Caption: Ag5Sn unit cell. ML-estimated Poisson's ratio: 0.37.